Estimates, from a fitted model

The ML-estimated energy of formation of Yb₁₄Sn₁₉ is -0.51 eV/at. (room temperature).
The ML-estimated total thermal conductivity of NaH₄C₃O₅S is 1.89 W/(m K) (room temperature).
The ML-estimated highest Γ-point phonon frequency of BiAsO₃ is 752 cm⁻¹ (room temperature).
The ML-estimated band gap E_g of Ca₀.₉₅TeCd₀.₀₅ is 3.30 electron-volts (room temperature).
The ML-estimated work function of PbH₅PtCl₃N₂ is 5.09 eV (room temperature).
The ML-estimated electron affinity of GeH6CNCl3 is 2.0 electron-volts (room temperature).
The ML-estimated transverse sound velocity of K₈Zn₁₂.₄₆Cu₅.₅₄Sb₂₈ is 1.59 km/s (room temperature).
The ML-estimated electron affinity of ZrH6CNCl3 is 3.3 electron-volts (room temperature).